# Neural-network predictions for real and hypothetical materials (not calculations)

Ca$_{6}$MoO$_{8}$ (space group Fm-3m) was studied in ML-r2SCAN meta-GGA, where its rigidity modulus equals 70 GPa.